| compound | space group | functional | electrical resistivity at 300 K [μΩ cm] |
|---|---|---|---|
| VZnAs4 | #15 | ML-PBEsol | 107 |
| LaSb3 | #63 | ML-PBEsol + spin-orbit coupling | 39.9 |
| Nb2CSe2 | #164 | ML-r2SCAN | 74 |
| ZrNi2V5 | I4/mmm | ML-r2SCAN | 81 |
| Ag5GaAl2 | #55 | ML-r2SCAN | 8.4 |
| Y2Sc3Se5 | R-3m | ML-r2SCAN | 59 |
| Na2Ag3Sn10Bi15 | #2 | ML-PBEsol + spin-orbit coupling | 111 |
| TiMo2AlC2 | P63/mmc | ML-r2SCAN | 50 |
| Ti7Pd | #139 | ML-r2SCAN | 101 |
| Y3Lu2Sc4Ir3 | P21/m | ML-r2SCAN | 188 |
| Y7ScSe16 | #123 | ML-PBEsol + spin-orbit coupling | 25.0 |
| Zr4C3N | #166 | ML-r2SCAN | 15.2 |
| RhCo8 | #139 | ML-PBEsol | 3.80 |
| Sc2BiTe | P63/mmc | ML-PBEsol + spin-orbit coupling | 35.9 |
| AgGa7 | #229 | ML-r2SCAN | 10.6 |
| PtInGa4 | P21/m | ML-r2SCAN | 26.4 |
| Sr4Al8Zn3Cu | #216 | ML-r2SCAN | 40.5 |
| FeRhAl2 | #59 | ML-r2SCAN | 27.0 |
| Mg3Ni2Si | #227 | ML-r2SCAN | 14.6 |
| MgNb2In3Ag3F10 | P6322 | ML-PBEsol + spin-orbit coupling | 46.0 |
| LaAg2Bi2 | #129 | ML-r2SCAN | 41.2 |
| ScCu5 | P3 | ML-r2SCAN | 17.3 |
| Zr4AlN2 | #63 | ML-r2SCAN | 41.0 |
| MnPdGa | #107 | ML-PBEsol + spin-orbit coupling | 12.5 |